Estimates, from a fitted model

Columns: ML-estimated coefficient of thermal conductivity [W/(m K)]; ML-estimated volume per atom V₀ [Å³ per atom]; ML-estimated Debye temperature [kelvins]
InSnTe3 (space group P-3) = 0.55, 33.0, 149
Sc₃EuCa₄O₁₀ = 2.91, 13.19, 520
Ti₄Sr₇Si₆O₂₇ = 2.36, 13.14, 503
BeIn₁.₉₈V₀.₀₂O₄ = 9.5, 11.18, 488
BiK₃Si₂O₇ = 1.24, 16.00, 345
K₃BAs₂ = 1.60, 31.4, 181
BeAl₁.₉₆Cr₀.₀₄O₄ = 25.2, 8.22, 1032
KAg0.75Tl2.25Se2 = 0.331, 29.5, 128
caesium zirconate = 1.18, 21.9, 233
Ti2Fe = 19.7, 14.82, 432
Fe₅Bi₂.₉₆₄Pb₀.₀₃₆O₁₂ = 3.34, 13.51, 354
Nd3Al0.15Ga0.85O = 14.7, 23.3, 264
AgSe = 2.35, 22.7, 152
Nd₄SiO₈ = 1.84, 14.43, 397
InMg₁.₉Zn₀.₁O₆P = 4.11, 11.26, 550
Al0.85Fe0.15N = 14.6, 10.58, 815